Crystal & Symmetry & Theory & Remark & Result \\
\hline
TlPbCuSiO4 & P-1, #2 & ML-r²SCAN+U, with HSE06's ε∞ & - & static dielectric constant 14.2 \\
2L-Pb3Bi2Te6 & - & ML-r²SCAN+rVV10 & this method failed a lab check & W_sep 0.316 J m⁻² \\
CaCrRhP2 & I-4m2, #119 & ML-DFT-r2SCAN & - & shear elastic modulus 58 GPa \\
BAs(001) contacted by ZrOs & - & ML-r²SCAN with HSE06 band edges & this method failed a lab check & n-SBH 1.07 eV \\
K(110)/Li3PO4(110) interface & - & ML-r²SCAN+rVV10 with HSE06 band edges & - & n-SBH 2.64 eV \\
ordered CdTe0.5S0.5 & I-42d, #122 & ML-r²SCAN+rVV10 & - & B0 51.4 GPa \\
amorphous Hf75Zr25 oxynitride with 22% N & - & ML-r²SCAN+rVV10 & a learned potential made the glass & formation energy per atom -3.24 eV/atom \\
Cs2IrCl5F & I4mm, #107 & ML-DFT-r2SCAN & - & electron band mass 18.1 mₑ \\
BaMgYBiO6 & P21, #4 & ML-r²SCANh & - & optical dielectric constant 4.13 \\
BaCa2WN4 & Pmn21 & ML-DFT-r2SCAN & - & hole effective mass mp* 2.91 mₑ \\
ordered ZrSb0.5As0.5 & R3m, #160 & ML-DFT-r2SCAN & - & formation energy -1.10 eV/atom \\
interface between crystalline TaCaN2 and ZrO2 & - & ML-DFT-r2SCAN & a learned potential made the glass & rigid work of separation 2.61 J m⁻² \\
amorphous Ge47Zr30Sc23 oxide & - & ML-r²SCAN with HSE06's shift & a learned potential made the glass; this method failed a lab check & predicted Eg (Tauc) 5.15 eV \\
interface between crystalline Ru3HfN4 and ZrO2, with 7 O/nm² at the interface & - & ML-DFT-r2SCAN & a learned potential made the glass & rigid work of separation 3.68 J m⁻² \\
Ia-3 Mg3P2(100)/Pnma MgB4(001) stack & - & ML-r²SCAN+rVV10 with HSE06 band edges & - & VBM of Mg3P2 relative to MgB4 -1.69 eV \\
CsCa2Mg4SbBr10 & P1, #1 & ML-HSE06 with spin-orbit coupling where it matters, averaged at 300 K & - & average hole effective mass (HSE06) 1.76 mₑ \\